Estimates from a network trained on simulations:

When NbLaSr2O6 in P21/c (temperature: 300 K) is calculated with ML-r2SCAN meta-GGA, the phonon thermal conductivity for a grain size of 100 nm is 1.58 W/(m K).

We ran ML-r2SCAN meta-GGA on Cu2Na2Se3Te in C2 (at 300 K) and found that its phonon thermal conductivity for a grain size of 100 nm is 0.66 W/(m K).

We ran ML-r²SCAN+rVV10 on HfSi6Te8 in P42/mnm (temperature: 300 K) and found that its phonon thermal conductivity for a grain size of 100 nm is 1.62 W/(m K).

We ran ML-r2SCAN meta-GGA on Sr4Cu2TeMoO12 in P4/m (at 300 K) and found that its phonon thermal conductivity for a grain size of 100 nm is 1.80 W/(m K).

We ran ML-r2SCAN meta-GGA on strontium squarate in I4/mcm (temperature: 300 K) and found that its phonon thermal conductivity for a grain size of 100 nm is 2.78 W/(m K).

When Ru2ZnBa3O9 in P63/mmc (temperature: 300 K) is calculated with ML-r2SCAN meta-GGA, the phonon thermal conductivity for a grain size of 100 nm is 2.41 W/(m K).

We ran ML-r2SCAN meta-GGA on strontium gallate in Cccm (temperature: 300 K) and found that its phonon thermal conductivity for a grain size of 100 nm is 3.27 W/(m K).

When GaYBa2S5 in Cmc21 (temperature: 300 K) is calculated with ML-r²SCAN+rVV10, the phonon thermal conductivity for a grain size of 100 nm is 1.82 W/(m K).

We ran ML-r²SCAN+U on Sr4Zr3O10 in Cmce (at 300 K) and found that its phonon thermal conductivity for a grain size of 100 nm is 1.71 W/(m K).

We ran ML-r2SCAN meta-GGA on TiMg2GeN4 in Pmn21 (temperature: 300 K) and found that its phonon thermal conductivity for a grain size of 100 nm is 19.9 W/(m K).

When MnMgLi2F6 in R3 (temperature: 300 K) is calculated with ML-r²SCAN+U, the phonon thermal conductivity for a grain size of 100 nm is 3.36 W/(m K).

We ran ML-r2SCAN meta-GGA on GaMgSN in Pca21 (temperature: 300 K) and found that its phonon thermal conductivity for a grain size of 100 nm is 12.3 W/(m K).

When Al2Ag2TeSe3 in C2 (temperature: 300 K) is calculated with ML-r²SCAN+rVV10, the phonon thermal conductivity for a grain size of 100 nm is 0.57 W/(m K).

When CdLaPO in P4/nmm (temperature: 300 K) is calculated with ML-r2SCAN meta-GGA, the phonon thermal conductivity for a grain size of 100 nm is 3.86 W/(m K).

When RuTeO5 in C2/c (at 300 K) is calculated with ML-r2SCAN meta-GGA, the phonon thermal conductivity for a grain size of 100 nm is 14.9 W/(m K).

When Tm2Pr2CS8 in Pbam (temperature: 300 K) is calculated with ML-r2SCAN meta-GGA, the phonon thermal conductivity for a grain size of 100 nm is 1.14 W/(m K).